Predictions of a model fitted to DFT for possibly hypothetical materials:

| Crystal | Functional | Free energy of segregation to grain boundaries [eV] |
|---|---|---|
| Be dissolved in Pt at 650 K | ML-DFT-r2SCAN | -0.38 |
| Mn dissolved in Ni at 800 K | ML-DFT-r2SCAN | -0.21 |
| Ca dissolved in Cu at 850 K | ML-DFT-r2SCAN | -1.33 |
| Zn dissolved in Ag at 600 K | ML-DFT-r2SCAN | -0.14 |
| Hf in W at 850 K | ML-DFT-r2SCAN | -0.62 |
| Mn in hcp Co at 600 K | ML-DFT-r2SCAN | -0.22 |
| Sn dissolved in Ag at 700 K | ML-DFT-r2SCAN | -0.14 |
| La in Ni at 800 K | ML-DFT-r2SCAN | -2.19 |
| Hf in Ni at 600 K | ML-DFT-r2SCAN | -0.90 |
| Ti dissolved in Ni at 450 K | ML-DFT-r2SCAN | -0.42 |
| Mg dissolved in W at 650 K | ML-DFT-r2SCAN | -0.76 |
| Hf dissolved in Al at 850 K | ML-DFT-r2SCAN | -0.32 |
| P dissolved in Ti at 650 K | ML-DFT-r2SCAN | -0.67 |
| Li in hcp Co at 750 K | ML-DFT-r2SCAN | -0.19 |
| S dissolved in Pt at 900 K | ML-DFT-r2SCAN | -1.14 |
| Pd dissolved in W at 500 K | ML-DFT-r2SCAN | -1.52 |
| Mg dissolved in Mo at 600 K | ML-DFT-r2SCAN | -0.52 |
| Fe dissolved in Cu at 650 K | ML-DFT-r2SCAN | -0.14 |
| Co in hcp Co at 600 K | ML-DFT-r2SCAN | -0.10 |
| As dissolved in Ta at 400 K | ML-DFT-r2SCAN | -1.41 |
| Hg dissolved in Cu at 400 K | ML-DFT-r2SCAN | -0.55 |
| Hg dissolved in Pt at 700 K | ML-DFT-r2SCAN | -0.33 |
| Mg dissolved in Ta at 900 K | ML-DFT-r2SCAN | -0.62 |
| Hf dissolved in Cu at 650 K | ML-DFT-r2SCAN | -0.84 |
| O in Ag at 700 K | ML-DFT-r2SCAN | -0.34 |
| Co in hcp Co at 400 K | ML-DFT-r2SCAN | -0.11 |
| Mg dissolved in Ru at 650 K | ML-DFT-r2SCAN | -0.57 |
| Bi dissolved in Pd at 650 K | ML-DFT-r2SCAN | -0.40 |
| Sn dissolved in Ti at 650 K | ML-DFT-r2SCAN | -0.23 |
| Pd dissolved in Mo at 500 K | ML-DFT-r2SCAN | -1.19 |
| Se dissolved in Co at 750 K | ML-DFT-r2SCAN | -0.77 |
| Re in Cu at 750 K | ML-DFT-r2SCAN | -0.26 |